Machine-learning estimates for materials that may not exist (not simulated directly)

| compound | symmetry | method | resistivity times mean free path along worst axis [×10⁻¹⁶ Ω m²] |
|---|---|---|---|
| La9Al4Zn3Pt8 | Pmmn | ML-r²SCAN | 51 |
| Ca$_2$Rh$_5$PGe$_2$ | R-3m | ML-r²SCAN | 39 |
| LaV$_2$Ir$_2$ | I4/mmm | ML-r²SCAN | 23 |
| Y3ScGa5 | P-62m | ML-r²SCAN | 29 |